amorphous ErTaO4 on SiGe; ML-r²SCAN with hybrid band edges (remark: a learned potential made the glass; this method failed a lab check; 4f levels left out); electron barrier: 1.61 eV
amorphous Zn84Ga16 oxide; ML-r²SCAN (remark: a learned potential made the glass); static dielectric constant: 12.0
monoclinic Ba2Sc2O5 (space group P2/m, monoclinic); ML-HSE; static dielectric constant: 17.9
CrSbO3 (space group R-3), (01-12) surface; ML-r²SCAN+U; ionization energy: 5.23 eV
amorphous Si86B14 oxynitride with 45% N; ML-r²SCAN+rVV10 (remark: a learned potential made the glass); density: 2.56 g/cm³
non-crystalline Si24Ta6.8Sc1.6O67.5; ML-r²SCAN (remark: a learned potential made the glass); predicted gap with tail states: 4.10 eV
orthorhombic Y6U5Te7 (space group C222, orthorhombic); ML-r²SCAN+rVV10; bulk modulus: 66 GPa
hexagonal MgNi3Ga2 (space group P63/mmc, hexagonal), (11-20)-oriented surface; ML-r²SCAN; surface energy: 1.52 J/m²